Values estimated by a neural network (not calculations):

When melt-quenched amorphous NiCoB (atomic ratio Ni:Co:B = 37:30:33) is calculated with ML-r2SCAN meta-GGA (remark: a learned potential made the glass; the modulus is about 15% above a fully relaxed glass's), the E is 176 GPa. We ran ML-r2SCAN+rVV10 on glassy Hf–Zr–Al–Ti–O–N (20.6 at.% Hf, 11 at.% Zr, 2.9 at.% Al, 2.2 at.% Ti, 45.5 at.% O and 17.7 at.% N) (remark: a learned potential made the glass) and found that its E is 156 GPa.